Machine-learning estimates, not calculations

estimated hybrid DFT (HSE06) predicts that B on Ga's site next to Ba on Ga's site in β-Ga2O3 (space group C2/m) has an Eb (Fermi level at the host's own trapped hole's level, positive if bound) of 0.92 eV.
ML-estimated hybrid DFT (HSE06) gives Sn on Si's site next to Sn on Si's site in α-quartz SiO2 (space group P3221) an Eb (EF at the CBM, positive if bound) of -0.32 eV.
ML-estimated hybrid DFT (HSE06) gives Ca_Ga–V_In in InGaZnO₄ (indium gallium zinc oxide) (space group P2/m) (an ordered alloy) (remark: shallow levels aren't counted) an E(+/0) - E_VBM of 0.51 eV.
estimated hybrid DFT (HSE06) predicts that S_O–Nᵢ in rhombohedral perovskite lanthanum aluminium oxide has an Eb (EF at the CBM, positive if bound) of 0.11 eV.
ML-predicted hybrid DFT (HSE06) predicts that a substitutional barium dopant neighboring a vanadium interstitial in diamond cubic elemental silicon (space group Fd3̄m) (remark: shallow levels aren't counted) has an E(0/−) - E_VBM of 1.07 eV.
surrogate hybrid DFT (HSE06) predicts that In on W's site next to Zr on W's site in 2H-WSe2 (space group P63/mmc) has an Eb ((In_W–Zr_W)[2−] formed from In_W[−] + Zr_W[−], positive if bound) of -0.19 eV.
estimated hybrid DFT (HSE06) gives a vanadium atom occupying a silicon lattice site neighboring a silicon vacancy in zincblende Si₀.₅Ge₀.₅ (an ordered alloy) an Eb ((vanadium_Si–V_Si)[−] formed from vanadium_Si[0] + V_Si[−], positive if bound) of 0.52 eV.
ML-estimated DFT (r2SCAN) predicts that Br migration by the interstitial mechanism in ZnTe (space group F-43m) (zinc-blende, charge +1) has a migration barrier of 0.65 eV.
ML-predicted DFT (r2SCAN) predicts that Tiᵢ diffusion in SiC (carborundum) (space group P6₃mc) (4H, charge state +4) has a migration barrier of 2.23 eV.
ML-predicted hybrid DFT (HSE06) predicts that Mn on Hf's site next to S on O's site in monoclinic HfO2 (space group P21/c) has an Eb (neutral defects, positive if bound) of 1.66 eV.
ML-hybrid DFT (HSE06) predicts that As_Sr–Be_Sr in tetragonal strontium titanium trioxide (remark: shallow levels aren't counted) has an E(4+/3+) - E_VBM of 0.36 eV.
ML-hybrid DFT (HSE06) predicts that W migration by the interstitial mechanism in HfSiO4 (space group I41/amd) (zircon-type, charge +3) has a migration barrier of 1.51 eV.